Estimates for ideal, clean interfaces

Q: What does estimated r2SCAN+rVV10 give for cubic rubidium manganese fluoride (100) on tetragonal lanthanum oxyfluoride (100)?
A: The ideal work of separation is 1.02 J/m2.

Task: estimate the estimated r2SCAN+rVV10 result for D88 pentatitanium trisilicide (10-10) on CsCl-type NdZn (110).
Answer: ideal work of separation 2.96 J/m2

Q: What does estimated r2SCAN+rVV10 give for cubic LaMg (100) on cubic Cu3Au (100)?
A: The ideal work of separation is 2.48 J/m2.

Task: estimate the estimated r2SCAN+rVV10 result for Pm-3m VTc(110) on Pnma GdAlO3(100) (remark: this method failed a lab check: work of separation).
Answer: ideal work of separation 2.28 J/m2

Q: What does estimated r2SCAN+rVV10 give for tetragonal zinc phosphide (001) on tetragonal Bi2OS2 (001)?
A: The ideal work of separation is 0.74 J/m2.

Q: What does estimated r2SCAN+rVV10 give for hexagonal NbAu2 (10-10) on CsCl-type YbIn (111)?
A: The ideal work of separation is 3.17 J/m2.

Q: What does estimated r2SCAN+rVV10 give for P-6m2 ZrTe(10-11) on Cmc21 Rb2S3(100) (remark: this method failed a lab check: work of separation)?
A: The ideal work of separation is 2.14 J/m2.

Q: What does estimated r2SCAN+rVV10 give for Pnma LaScO3(100) on Pnma GdScO3(100)?
A: The ideal work of separation is 3.15 J/m2.

Task: estimate the estimated r2SCAN+rVV10 result for I41md NbP(001) on Pm-3m VTc(100).
Answer: ideal work of separation 4.59 J/m2

Q: What does estimated r2SCAN+rVV10 give for P63/mmc Tc(0001) on Pnma SrZrO3(001) (remark: this method failed a lab check: work of separation)?
A: The ideal work of separation is 1.84 J/m2.

Task: estimate the estimated r2SCAN+rVV10 result for monoclinic Ni3Sn4 (001) on tin selenide (111) (Cmcm) (remark: this method failed a lab check: work of separation).
Answer: ideal work of separation 1.01 J/m2

Task: estimate the estimated r2SCAN+rVV10 result for tetragonal V3B2 (100) on hexagonal aluminum diboride (10-12).
Answer: ideal work of separation 4.59 J/m2

Q: What does estimated r2SCAN+rVV10 give for tetragonal dimolybdenum boride (211) on orthorhombic AlInN2 (100) [wurtzite (11-20)] (remark: this method failed a lab check: work of separation)?
A: The ideal work of separation is 2.81 J/m2.

Q: What does estimated r2SCAN+rVV10 give for spinel magnesium indium sulfide (100) on scheelite-type hafnium germanate (001)?
A: The ideal work of separation is 0.35 J/m2.

Task: estimate the estimated r2SCAN+rVV10 result for hexagonal niobium diselenide (0001) on hexagonal nickel arsenide (10-10).
Answer: ideal work of separation 0.49 J/m2

Q: What does estimated r2SCAN+rVV10 give for cubic AuZn (110) on tetragonal bismuth oxyiodide (001) (remark: this method failed a lab check: work of separation)?
A: The ideal work of separation is 0.35 J/m2.